Estimates for ideal, clean interfaces

ML-estimated r2SCAN+rVV10 gives YCo5(10-10) grown on TiO2(101) [I41/amd] (remark: this method failed a lab check: work of separation) a work of separation per unit area of 2.2 J/m^2.
ML-estimated r2SCAN+rVV10 predicts that GeAsSe(001) grown on ScN(100) has a work of separation per unit area of 0.5 J/m^2.
ML-estimated r2SCAN+rVV10 predicts that SrSn(111) grown on Ti2AlN(0001) has a work of separation per unit area of 2.5 J/m^2.
ML-estimated r2SCAN+rVV10 gives Fm-3m LaS(100) on R-3m NiCl2(0001) (remark: this method failed a lab check: work of separation) a work of separation per unit area of 0.5 J/m^2.
ML-estimated r2SCAN+rVV10 gives Ni3B(001) grown on Pd3Te2(110) a work of separation per unit area of 2.9 J/m^2.
ML-estimated r2SCAN+rVV10 predicts that IrSi(010) grown on BP(111)B (remark: this method failed a lab check: work of separation) has a work of separation per unit area of 2.8 J/m^2.
ML-estimated r2SCAN+rVV10 gives TaMoN(001) grown on CdTe(110) (remark: this method failed a lab check: work of separation) a work of separation per unit area of 0.6 J/m^2.
ML-estimated r2SCAN+rVV10 predicts that I41md NbAs(101) on R-3m AgScO2(01-12) (remark: this method failed a lab check: work of separation) has a work of separation per unit area of 1.5 J/m^2.
ML-estimated r2SCAN+rVV10 predicts that Fd-3m YRh2(110) on P42/nmc HfO2(100) (remark: this method failed a lab check: work of separation) has a work of separation per unit area of 2.3 J/m^2.
ML-estimated r2SCAN+rVV10 predicts that HfSi2(010) grown on LiPb(01-12) has a work of separation per unit area of 1.8 J/m^2.
ML-estimated r2SCAN+rVV10 gives a Cu3Au(111) coating on PbO(001) (litharge type) (remark: this method failed a lab check: a work of adhesion's change between two substrates) an interface separation energy of 0.9 J/m^2.
ML-estimated r2SCAN+rVV10 gives a Nb(110) coating on Ti5Si3(10−10) (Mn5Si3 type) (remark: this method has passed no lab check, and failed one on pairs that react) an interface separation energy of 4.1 J/m^2.